Rough figures, taken from calculations and perturbed at random

[approximate HSE06] monoclinic HfO2, Lu_Hf-F_i pair (remark: Lu_Hf–F_i(+1) can rearrange into a lower defect; the host may rearrange around Lu_Hf–F_i(+1); a lower state of Lu_Hf–F_i(+1) may be missing; Lu_Hf–F_i(0) can rearrange into a lower defect; the host may rearrange around Lu_Hf–F_i(0); Lu_Hf–F_i can rearrange into a lower defect): E(+1/0) − E_VBM = 0.79 eV